Estimates, from a fitted model

For each compound: ML-estimated heat of formation [eV/atom]; ML-estimated bulk modulus B [GPa]; ML-estimated elastic modulus [GPa]
Mn7GeO12 = -2.03, 174, 158
Ba3Co2O7 = -2.18, 79, 88
FeNi2Sn = -0.19, 149, 112
In4Ni = -0.14, 63, 74
YZr3Mo2N9 = -1.19, 143, 187
Hf3W = -0.04, 126, 115
IrGe3 = -0.11, 129, 140
SrH2O2 = -2.01, 31.8, 48.4
Hf6Se = -0.45, 114, 144
K2Cu3Sb4F28 = -2.37, 18.5, 30.6
ScAl13 = -0.16, 79, 108
Rb3S7 = -0.74, 13.4, 17.6
ErGaPt2Ni = -0.87, 153, 161
CSb2 = 0.43, 48.9, 71
Tm6Mn4O17 = -3.11, 188, 222
Nb0.01Ru0.99S1.9 = -0.71, 191, 314
NbCo2Cl9 = -1.21, 14.4, 23.7
SrF3 = -3.23, 64, 68
Rb2Se9Ti2 = -0.95, 19.5, 27.4
In1.87Sn0.13O3 = -1.89, 174, 168
Y7Pd2Au8 = -0.88, 101, 80
BaSmBr5 (space group C2/c) = -2.38, 26.4, 32.9
K2Ir2Br9 = -0.87, 12.1, 14.9
SrNO4 = -1.40, 44.3, 46.6